Estimates for ideal, clean interfaces

estimated r2SCAN+rVV10 predicts that the hexagonal SrPd5(11-21)/body-centered cubic niobium(110) interface has a work of separation (WoS) of 4.03 J m⁻². estimated r2SCAN+rVV10 gives the cubic ZrMo2(111)/tetragonal nickel fluoride (101) interface (remark: this method failed a lab check: work of separation) a work of separation (WoS) of 1.71 J m⁻². estimated r2SCAN+rVV10 predicts that the rhombohedral LiPb(11-20)/fcc copper(111) interface has a work of separation (WoS) of 1.83 J m⁻². estimated r2SCAN+rVV10 predicts that Fm-3m CaSe(100) on P63/mmc SrCuAs(10-10) has a work of separation (WoS) of 0.84 J m⁻². estimated r2SCAN+rVV10 gives the tetragonal tantalum phosphide (103)/body-centered cubic lithium(110) interface a work of separation (WoS) of 2.25 J m⁻². estimated r2SCAN+rVV10 predicts that cerium(001) on a B-terminated dimolybdenum boride (001) substrate (remark: this method has passed no lab check, and failed one on pairs that react) has an interfacial cleavage energy of 3.64 J m⁻². estimated r2SCAN+rVV10 predicts that the CdI2-type palladium ditelluride (0001)/cubic rubidium hexachlorotellurate (111) interface (remark: this method failed a lab check: work of separation) has a work of separation (WoS) of 0.23 J m⁻². estimated r2SCAN+rVV10 predicts that the body-centered cubic sodium(111)/hexagonal LaCu2(10-11) interface has a work of separation (WoS) of 0.9 J m⁻². estimated r2SCAN+rVV10 predicts that the rhombohedral BiAlO3(11-20)/tetragonal zinc germanium phosphide (110) interface has a work of separation (WoS) of 1.59 J m⁻². estimated r2SCAN+rVV10 gives the tetragonal strontium hydride bromide (001)/rhombohedral Ge4As2Te7(0001) interface a work of separation (WoS) of 0.2 J m⁻². estimated r2SCAN+rVV10 predicts that copper(001) on a tungsten disilicide (110) substrate (remark: this method has passed no lab check, and failed one on pairs that react) has an interfacial cleavage energy of 3.44 J m⁻². estimated r2SCAN+rVV10 gives Pm-3m PrHg(111) on P213 PtAl(110) a work of separation (WoS) of 2.91 J m⁻². estimated r2SCAN+rVV10 predicts that the bct protactinium(110)/hexagonal Ta2GaC(0001) interface has a work of separation (WoS) of 4.64 J m⁻². estimated r2SCAN+rVV10 predicts that the trigonal discandium carbide (0001)/titanium disilicide (001) (Fddd) interface has a work of separation (WoS) of 3.1 J m⁻². estimated r2SCAN+rVV10 gives I-42d CuGaS2(110) on Pnma Ca3AsN(100) a work of separation (WoS) of 1.21 J m⁻². estimated r2SCAN+rVV10 predicts that the CsCl-type VTc(110)/hexagonal LaZn5(10-10) interface has a work of separation (WoS) of 3.5 J m⁻². estimated r2SCAN+rVV10 gives P6/mmm LaZn5(10-10) on Cmce CoGe2(111) a work of separation (WoS) of 2.39 J m⁻². estimated r2SCAN+rVV10 predicts that P-6m2 MoC(10-10) on P63/mcm Zr5Ge3(10-10) has a work of separation (WoS) of 5.35 J m⁻². estimated r2SCAN+rVV10 predicts that the cubic scandium monosulfide (100)/tetragonal dimolybdenum boride (001) interface has a work of separation (WoS) of 2.31 J m⁻². estimated r2SCAN+rVV10 gives Cu(001) on KCl(110) (rock salt structure) (remark: this method failed a lab check: a work of adhesion's change between two substrates) an interfacial cleavage energy of 0.54 J m⁻². estimated r2SCAN+rVV10 predicts that the hexagonal dysprosium(10-11)/α-Tl(10-11) interface has a work of separation (WoS) of 1.95 J m⁻². estimated r2SCAN+rVV10 gives P63/mmc Pt2B(10-10) on I-42d CuInSe2(103) (remark: this method failed a lab check: work of separation) a work of separation (WoS) of 1.62 J m⁻². estimated r2SCAN+rVV10 predicts that the cubic yttrium monoselenide (100)/B2 LiTl(111) interface has a work of separation (WoS) of 0.92 J m⁻². estimated r2SCAN+rVV10 predicts that the tetragonal tantalum arsenide (101)/rhombohedral thallium bismuth telluride (0001) interface (remark: this method failed a lab check: work of separation) has a work of separation (WoS) of 0.68 J m⁻². estimated r2SCAN+rVV10 gives Fm-3m Ag(111) on Pm-3n V3Sn(100) a work of separation (WoS) of 2.29 J m⁻². estimated r2SCAN+rVV10 predicts that the cubic iron(II,III) oxide (100)/orthorhombic platinum digermanide (110) interface has a work of separation (WoS) of 1.13 J m⁻². estimated r2SCAN+rVV10 predicts that antimony(0001) on a TiAl-terminated Ti3AlN(111) substrate (remark: this method has passed no lab check, and failed one on pairs that react) has an interfacial cleavage energy of 1.74 J m⁻². estimated r2SCAN+rVV10 gives Cmmm BiTi8O7(010) on Fm-3m Pb(111) a work of separation (WoS) of 1.05 J m⁻². estimated r2SCAN+rVV10 gives the hexagonal molybdenum diselenide (0001)/rhombohedral calcium carbonate (0001) interface a work of separation (WoS) of 0.26 J m⁻². estimated r2SCAN+rVV10 predicts that the β-MoTe2(001)/tetragonal Ca4Sb2O(001) interface (remark: this method failed a lab check: work of separation) has a work of separation (WoS) of 0.43 J m⁻². estimated r2SCAN+rVV10 predicts that P63/mmc Nb2GaC(0001) on P63/mmc RhTe(10-10) has a work of separation (WoS) of 3.42 J m⁻². estimated r2SCAN+rVV10 gives the rutile-type iridium oxide (100)/cubic MgAu(111) interface a work of separation (WoS) of 2.73 J m⁻².